Estimates, from a fitted model

Each compound, then its ML-estimated modulus of rigidity [GPa]
Mo2Nb 74
HoBrS 16
Hg2Mg3La 22
Li0.4Ti0.6C0.97 100
Sm2Eu0.5Sr0.5Al2O7 110
Zr0.6Tm0.4 32
InGe7 (space group Fd-3m, #227) 37
Zr2.3Ni2Sn0.7 59
Er0.85Dy0.15 27
W2FeRbO8 22
Al1.044Ni0.8588Gd0.0452Pt0.048 80
NaNb3W2S12 27
SSi2 29
Ca0.018Zn0.982H2O2 (space group P-3m1, #164) 17
LuPSe4 16
TiC0.891Si0.099 (space group Fm-3m, #225) 180
Co0.4Ni0.6Sb2O4 23
MnORh2 73
NiMo0.95W0.05H2O5 30
PtMo2 110
MnSbP 62
Mg3V1.4925As0.398Si0.0995Te0.01 41
Eu2S3 34
GaBMo 130
Os0.98Cr0.02 (space group P63/mmc) 270
Zn2Mg2Ba2Ge3 35
sodium bismuth tetrafluoride (NaBiF4) 25
platinum tetrabromide (PtBr4) 8
La1.8Bi0.2O3 46
Sn0.8Ge0.2 24
Ta0.7W0.3 80
Mo2AlTi2Se4 42